# Machine-learning estimates (not calculations)

ML-HSE06 hybrid DFT gives Al2GaF5 in C2/c a high-frequency dielectric constant ε∞ of 2.93.
ML-r2SCAN+U and HSE06 predicts that Sr3CrSn2O9 in C2/m has a high-frequency dielectric constant ε∞ of 4.39.
ML-r2SCANh gives Zr2TiN4 in Cmc2_1 a high-frequency dielectric constant ε∞ of 11.0.
ML-r2SCAN meta-GGA predicts that Rb4TlPbI6Cl in R-3c has an electronic contribution to the dielectric constant from r2SCAN of 3.54.
ML-HSE06 hybrid DFT predicts that Ag3LiP2O7 in C222_1 has a high-frequency dielectric constant ε∞ of 3.10.
ML-HSE06 hybrid DFT gives MnCr2TeO8 in Cmmm a high-frequency dielectric constant ε∞ of 5.60.
ML-HSE06 hybrid DFT predicts that Cu2MgO4 in I4_1/amd has a high-frequency dielectric constant ε∞ of 4.86.
ML-HSE06 hybrid DFT predicts that PaSbSe4 in C2/m has a high-frequency dielectric constant ε∞ of 9.2.
ML-r2SCAN meta-GGA gives Ag2HgIn2S5 in I-42d an electronic contribution to the dielectric constant from r2SCAN of 7.53.
ML-HSE06 hybrid DFT gives GeVF5 in C2/c a high-frequency dielectric constant ε∞ of 2.60.
ML-r2SCAN meta-GGA predicts that Sc2OSeF2 in Pc has a high-frequency dielectric constant ε∞ of 4.96.
ML-r2SCAN meta-GGA predicts that Sc6WO12 in P-3m1 has a high-frequency dielectric constant ε∞ of 4.93.
ML-HSE06 hybrid DFT predicts that Ga2AlV3O12 in P-1 has a high-frequency dielectric constant ε∞ of 3.93.
ML-HSE06 hybrid DFT predicts that MnGe3O8 in Immm has a high-frequency dielectric constant ε∞ of 4.78.
ML-HSE06, on the structure from r2SCAN predicts that TiNiAg5Sb3O13 in P21/c has a high-frequency dielectric constant ε∞ of 4.70.
ML-HSE06 hybrid DFT predicts that Pd(O2)F2 in P-1 has a high-frequency dielectric constant ε∞ of 4.61.
ML-HSE06 hybrid DFT gives Ba3WO5Cl2 in Cmcm a high-frequency dielectric constant ε∞ of 3.14.
ML-HSE06 hybrid DFT gives K3In2RhO6 in C2/m a high-frequency dielectric constant ε∞ of 3.84.
ML-r2SCAN meta-GGA gives Rb2Li2ThTe4 in C2/m an electronic contribution to the dielectric constant from r2SCAN of 5.34.
ML-r2SCAN meta-GGA gives K4SCl2 in I4_1/amd an electronic contribution to the dielectric constant from r2SCAN of 2.46.
ML-r2SCAN and r2SCAN+rVV10 predicts that Mg12Zn3InSe16 in R3m has a high-frequency dielectric constant ε∞ of 4.99.
ML-r2SCAN meta-GGA gives W6BaSe5S6 in C2/m an electronic contribution to the dielectric constant from r2SCAN of 9.9.
ML-r2SCAN meta-GGA predicts that YMnS3 in Pmn2_1 has an electronic contribution to the dielectric constant from r2SCAN of 11.7.
ML-HSE06, on the structure from r2SCAN+D4 gives Sn2TeAt2 in R-3m a HSE06 electronic dielectric constant of 14.2.
ML-r2SCAN meta-GGA gives Mg3Sb2 in Pa-3 an electronic contribution to the dielectric constant from r2SCAN of 9.5.
ML-r2SCAN and r2SCAN+rVV10 gives CsAlH4P4O14 in P-1 a high-frequency dielectric constant ε∞ of 2.41.
ML-HSE06 hybrid DFT predicts that NaFe(SeO4)F in C2/c has a high-frequency dielectric constant ε∞ of 2.68.
ML-r2SCAN+U and HSE06 predicts that KCeCr2O8 in P-3m1 has a high-frequency dielectric constant ε∞ of 3.27.
ML-r2SCAN meta-GGA predicts that LiTiAlAg2P4O15 in Pbcn has a high-frequency dielectric constant ε∞ of 3.13.
ML-r2SCAN and r2SCAN+rVV10 gives C4H6FO3Zn in I-42d a high-frequency dielectric constant ε∞ of 2.41.
ML-r2SCAN meta-GGA predicts that Al2Si2Se7 in P21/c has an electronic contribution to the dielectric constant from r2SCAN of 5.44.
ML-HSE06 hybrid DFT gives BaSrSc2N4 in P-1 a high-frequency dielectric constant ε∞ of 5.85.